Estimated by a model fitted to DFT

[surrogate HSE06] rock-salt MgO, extra, interstitial Mn atom beside a Cu_i interstitial: energy gain upon Cu_i(-1) + Mn_i(0) → Cu_i–Mn_i(-1) = 0.9 eV
[estimated HSE06] baddeleyite (ZrO2), substitutional Ga on the Zr site and Na substituting for Zr side by side: stabilization energy of the pair in Ga_Zr(-1) + Na_Zr(-3) → Ga_Zr–Na_Zr(-4) = -0.18 eV
[surrogate HSE06] wurtzite GaN, Mo on Ga's site next to O on N's site: binding energy (positive if they attract) (Mo_Ga(+1) + O_N(+1) → Mo_Ga–O_N(+2)) = -0.46 eV
[ML-HSE06] 4H-SiC, nearest-neighbor pair of Re substituting for C and Be in place of one Si atom: binding energy evaluated at mid-gap = 3.7 eV
[estimated HSE06] monoclinic HfO2 (P21/c), 1NN complex of the Re_Hf substitutional defect with an extra F atom between lattice sites: binding energy (positive if they attract) (Re_Hf(-2) + F_i(-1) → Re_Hf–F_i(-3)) = -0.22 eV
[ML-HSE06] w-AlN, Hf-on-Al substitution with Fe on the Al sublattice as its nearest neighbour: defect-pair binding energy for Fe_Al(-1) + Hf_Al(-1) → Fe_Al–Hf_Al(-2) = 0.57 eV
[estimated HSE06] bulk hexagonal BN, complex of a boron atom occupying a nitrogen site and tungsten in place of one boron atom: fixed-charge binding energy for B_N(0) + W_B(+1) → B_N–W_B(+1) = 3.82 eV
[estimated HSE06] zinc-blende GaAs (F-43m), Ta occupying one Ga site as a nearest neighbour of Hf occupying one Ga site: binding energy (positive if they attract) (Hf_Ga(+1) + Ta_Ga(+1) → Hf_Ga–Ta_Ga(+2)) = -0.18 eV